## tetragonal La4O4Te3 (I-42m, No. 121)
ML-DFT-r2SCAN results
isochoric specific heat capacity (298 K): 0.25 J g⁻¹ K⁻¹

## CaZn2WO6 (R3)
ML-DFT-r2SCAN results
pressure derivative of the band gap: -3 meV/GPa

## monoclinic ordered Hg0.5Zn0.5Se (Cm, No. 8)
ML-r2SCAN shifted to the HSE06 gap results
linear absorption coefficient (direct transitions, 589 nm): 8 per μm

## triclinic calcium phosphide (Ca3P2) (P-1, No. 2)
ML-r2SCAN+rVV10 and r2SCAN results
polaronic binding energy of a conduction electron: 53 meV